Task: estimate the ML-r2SCAN+rVV10 result for PaAsAuSe3 (#156).
Answer: constant-volume specific heat capacity at 298 K 0.197 J g⁻¹ K⁻¹

Q: What does ML-r²SCAN give for Sr3Cu3Sn4 (#220)?
A: The constant-volume specific heat capacity at 298 K is 0.263 J g⁻¹ K⁻¹.

Q: What does ML-r²SCAN give for BaCaZnS3 (#63)?
A: The constant-volume specific heat capacity at 298 K is 0.412 J g⁻¹ K⁻¹.

Task: estimate the ML-r²SCAN result for FHO2 (#166).
Answer: constant-volume specific heat capacity at 298 K 1.18 J g⁻¹ K⁻¹

Task: estimate the ML-r2SCAN+rVV10 result for Fr2U3S6 (C2/m).
Answer: constant-volume specific heat capacity at 298 K 0.199 J g⁻¹ K⁻¹

Task: estimate the ML-r²SCAN result for Li4GeO4 (P-1).
Answer: constant-volume specific heat capacity at 298 K 0.98 J g⁻¹ K⁻¹

Q: What does ML-r²SCAN give for ZnIn6HgSe11 (#5)?
A: The constant-volume specific heat capacity at 298 K is 0.249 J g⁻¹ K⁻¹.

Task: estimate the ML-r2SCAN+U result for NiGe(AcO3)2 (R-3).
Answer: constant-volume specific heat capacity at 298 K 0.299 J g⁻¹ K⁻¹

Task: estimate the ML-r²SCAN result for Bi4Ta2O11 (#2).
Answer: constant-volume specific heat capacity at 298 K 0.250 J g⁻¹ K⁻¹

Q: What does ML-r²SCAN give for La2Si4CN6 (#14)?
A: The constant-volume specific heat capacity at 298 K is 0.427 J g⁻¹ K⁻¹.

Task: estimate the ML-r2SCAN+rVV10 result for Hg10H6CoN6NaO8 (#2).
Answer: constant-volume specific heat capacity at 298 K 0.257 J g⁻¹ K⁻¹

Task: estimate the ML-r2SCAN+rVV10 result for Ca3GaS4Br (Pnma).
Answer: constant-volume specific heat capacity at 298 K 0.521 J g⁻¹ K⁻¹

Q: What does ML-r²SCAN give for Ti4ZnBi (Cmmm)?
A: The constant-volume specific heat capacity at 298 K is 0.301 J g⁻¹ K⁻¹.

Q: What does ML-r2SCAN+rVV10 give for Na6Sn3I2Br10 (Fdd2)?
A: The constant-volume specific heat capacity at 298 K is 0.331 J g⁻¹ K⁻¹.

Q: What does ML-r2SCAN+rVV10 give for Ag2ScInS4 (#10)?
A: The constant-volume specific heat capacity at 298 K is 0.365 J g⁻¹ K⁻¹.

Task: estimate the ML-r²SCAN result for HgGeS2 (#115).
Answer: constant-volume specific heat capacity at 298 K 0.273 J g⁻¹ K⁻¹